Estimated by a model fitted to DFT

estimated r2SCAN+rVV10 run on orthorhombic Na₂PtO₂ (001)/hexagonal CaP (101̄0) finished: interface separation energy = 1.1 J m-2
estimated r2SCAN+rVV10 run on P-62m TaN(10-11) on Pmmm KAuO2(001) (remark: this method failed a lab check: work of separation) finished: interface separation energy = 0.4 J m-2
estimated r2SCAN+rVV10 run on cubic ScPd₃ (100)/C15 NdPt₂ (110) finished: interface separation energy = 3.3 J m-2
estimated r2SCAN+rVV10 run on C15 PrMg₂ (100)/tetragonal TaP (001) finished: interface separation energy = 3.2 J m-2
estimated r2SCAN+rVV10 run on hexagonal YGa₂ (0001)/cubic ScPt (111) finished: interface separation energy = 2.8 J m-2
estimated r2SCAN+rVV10 run on β′-TaRu (101)/cubic LuMg (100) finished: interface separation energy = 3.2 J m-2
estimated r2SCAN+rVV10 run on Zn(0001) on ScPO4(100) (zircon structure) (remark: this method failed a lab check: a work of adhesion's change between two substrates) finished: work of interfacial separation per unit area = 0.5 J m-2
estimated r2SCAN+rVV10 run on C15 MgCu₂ (110)/rhombohedral Ni₃C (011̄2) finished: interface separation energy = 3.7 J m-2
estimated r2SCAN+rVV10 run on cubic LaS (100)/1T-PtTe₂ (0001) finished: interface separation energy = 1.1 J m-2
estimated r2SCAN+rVV10 run on interface between Hf (0001) and CaCO₃ (101̄4) (calcite structure) (remark: this method failed a lab check: a work of adhesion's change between two substrates) finished: work of interfacial separation per unit area = 1 J m-2
estimated r2SCAN+rVV10 run on rock-salt ThSe (100)/cubic ZrIr₃ (100) finished: interface separation energy = 3.6 J m-2
estimated r2SCAN+rVV10 run on tetragonal Ta₃B₂ (100)/cubic TaIr₃ (110) finished: interface separation energy = 5.6 J m-2
estimated r2SCAN+rVV10 run on cubic K₂PdCl₆ (110)/orthorhombic La₃TaO₇ (001) finished: interface separation energy = 0.9 J m-2
estimated r2SCAN+rVV10 run on orthorhombic W₂C (010)/tetragonal MnIr (101) finished: interface separation energy = 4.5 J m-2
estimated r2SCAN+rVV10 run on tetragonal BaTiO₃ (100)/cubic Mg₂Sn (110) finished: interface separation energy = 1.2 J m-2
estimated r2SCAN+rVV10 run on cubic Laves phase PrPt₂ (110)/perovskite YScO₃ (001) (remark: this method failed a lab check: work of separation) finished: interface separation energy = 1.9 J m-2
estimated r2SCAN+rVV10 run on tetragonal HfH₂ (112)/hexagonal TaSi₂ (101̄0) finished: interface separation energy = 3.7 J m-2
estimated r2SCAN+rVV10 run on cubic ScPt (110)/tetragonal Ta₂Ni (211) finished: interface separation energy = 3.6 J m-2
estimated r2SCAN+rVV10 run on Tl(0001) on Hf-ended SrHfO3(010) (orthorhombic perovskite structure) (remark: this method failed a lab check: a work of adhesion's change between two substrates) finished: work of interfacial separation per unit area = 0.6 J m-2
estimated r2SCAN+rVV10 run on interface between V (110) and HfC (001) (rock salt structure) (remark: this method has passed no lab check, and failed one on pairs that react) finished: work of interfacial separation per unit area = 3.8 J m-2
estimated r2SCAN+rVV10 run on P63/mmc Ti2AlC(0001) on Pm-3m MgPd(100) finished: interface separation energy = 4.1 J m-2
estimated r2SCAN+rVV10 run on orthorhombic PbBi₂S₄ (001)/cubic Ba₂MgWO₆ (110) finished: interface separation energy = 0.5 J m-2
estimated r2SCAN+rVV10 run on fcc Al (110)/tetragonal CoPt (001) finished: interface separation energy = 5 J m-2
estimated r2SCAN+rVV10 run on tetragonal TiAlN₂ (001) [rock salt (100)]/orthorhombic AuSn₄ (110) finished: interface separation energy = 1.3 J m-2
estimated r2SCAN+rVV10 run on hexagonal V₂AlC (0001)/orthorhombic Rb₂PtS₂ (001) (remark: this method failed a lab check: work of separation) finished: interface separation energy = 0.6 J m-2
estimated r2SCAN+rVV10 run on L10 NbIr (101)/monoclinic CuAl (001) finished: interface separation energy = 3.6 J m-2
estimated r2SCAN+rVV10 run on cubic LaPd₃ (100)/cubic Rb₂Se (110) (remark: this method failed a lab check: work of separation) finished: interface separation energy = 0.9 J m-2
estimated r2SCAN+rVV10 run on rhombohedral Ca₂Pt₃O₈ (0001)/tetragonal ZrO₂ (101) finished: interface separation energy = 0.6 J m-2
estimated r2SCAN+rVV10 run on Cmc21 SrBi2Ta2O9(100) on I4/mmm SnF4(001) finished: interface separation energy = 0.4 J m-2
estimated r2SCAN+rVV10 run on rhombohedral KErS₂ (101̄4)/hexagonal SrAgP (0001) finished: interface separation energy = 0.9 J m-2
estimated r2SCAN+rVV10 run on Fm-3m InTe(111) on Fm-3m ScB12(100) finished: interface separation energy = 1.5 J m-2
estimated r2SCAN+rVV10 run on Heusler Co₂MnSn (111)/L12 Ni₃Si (111) finished: interface separation energy = 4.1 J m-2